# Approximate values from a learned model

[ML-r²SCAN+rVV10 with HSE06 band edges] Fm-3m SnF3(111) on Pn-3m Cu2O(111), fit 2: valence band offset (SnF3 relative to Cu2O) = -1.93 eV
[ML-r²SCAN+rVV10 with HSE06 band edges] SrNb2O6(101)/ZnSiAs2(100): valence band offset (SrNb2O6 relative to ZnSiAs2) = -3.54 eV
[ML-r²SCAN+rVV10 with HSE06 band edges] cubic PbTiO3(100)/PbS(111): valence band offset (PbTiO3 relative to PbS) = -2.06 eV
[ML-r²SCAN+rVV10 with HSE06 band edges] Ba2ZnO3(001)/ZnF2(101): valence band offset (Ba2ZnO3 relative to ZnF2) = 2.44 eV
[ML-r²SCAN+rVV10 with HSE06 band edges] KYS2(0001)/Bi2Te2Se(0001): valence band offset (KYS2 relative to Bi2Te2Se) = 0.82 eV
[ML-r²SCAN+rVV10 with HSE06 band edges] Cm ScAl3N4(010) [wurtzite (11-20)] on Fd-3m Si(100): valence band offset (ScAl3N4 relative to Si) = -2.73 eV
[ML-r²SCAN+rVV10 with HSE06 band edges] cubic CdSe(110)/MgSiAs2(001): valence band offset (CdSe relative to MgSiAs2) = -0.67 eV
[ML-r²SCAN+rVV10 with HSE06 band edges] LaSeF(10-10)/rhombohedral Ga2O3(01-12): valence band offset (LaSeF relative to Ga2O3) = 2.35 eV